Surrogate-model predictions

* polar orthorhombic HfO2 (space group Pca21, orthorhombic), I–W defect pair (I_O–W_Hf): estimated HSE06 hybrid DFT binding energy of the complex for I_O⁵⁺ + W_Hf²⁺ ⇌ (I_O-W_Hf)⁷⁺ (positive = bound) -1.21 eV
* wurtzite GaN (space group P63mc), Si on Ga's site next to a vacancy of Ga: surrogate HSE06 hybrid DFT binding energy of the complex for Si_Ga⁺ + Va_Ga⁰ ⇌ (Si_Ga-Va_Ga)⁺ (positive = bound) 0.42 eV